Estimated by a model fitted to DFT

estimated r2SCAN+rVV10 run on film of B2 TmTl(110) on body-centered cubic Na(110) finished: W_sep = 0.98 J/m^2
estimated r2SCAN+rVV10 run on Pm-3m PrMg(110) on Fm-3m Rh(100) finished: W_sep = 4.15 J/m^2
estimated r2SCAN+rVV10 run on Ir(001) deposited on rock salt-type TiC(001) (remark: this method has passed no lab check, and failed one on pairs that react) finished: W_sep = 3.97 J/m^2
estimated r2SCAN+rVV10 run on film of rhombohedral Ni3Se2(11-20) on hexagonal Hf(10-11) finished: W_sep = 4.39 J/m^2
estimated r2SCAN+rVV10 run on film of body-centered cubic Nb(111) on D03 Fe3Si(111) finished: W_sep = 4.67 J/m^2
estimated r2SCAN+rVV10 run on film of anti-ThCr2Si2-type Gd2BiO2(103) on orthorhombic Li2PdO2(001) (remark: this method failed a lab check: work of separation) finished: W_sep = 1.07 J/m^2
estimated r2SCAN+rVV10 run on Im-3m Cs(111) on Fm-3m Ag(110) finished: W_sep = 0.85 J/m^2
estimated r2SCAN+rVV10 run on C2/c Cu6Sn5(100) on P4132 Ta3Al2C(110) finished: W_sep = 3.04 J/m^2
estimated r2SCAN+rVV10 run on film of rhombohedral Ba3As2O8(01-12) on cubic GaN(110) finished: W_sep = 1.09 J/m^2
estimated r2SCAN+rVV10 run on Mo(110) deposited on MoSi-terminated A15-type Mo3Si(001) (remark: this method has passed no lab check, and failed one on pairs that react) finished: W_sep = 4.85 J/m^2
estimated r2SCAN+rVV10 run on Pm-3m ScRh3(100) on Fm-3m HgPo(100) finished: W_sep = 2.91 J/m^2
estimated r2SCAN+rVV10 run on film of cubic YZn(111) on hexagonal TaS2(0001) finished: W_sep = 2.39 J/m^2